1. InP/InP on GaSb(110): ML-HSE06 + SOC (remark: this method failed a lab check) conduction band offset of the second layer with respect to the first layer 0.0 eV
2. AlC2InSc4 (P-6m2): ML-r2SCAN meta-GGA unscreened plasma frequency 4.0 eV